Values estimated by a neural network for materials that may not exist:

When the (1-11) surface of Fe4O3(VO4)2 (P-1) (from the bulk band edges) is calculated with ML-r2SCAN+U, the ionisation energy is 7.38 eV.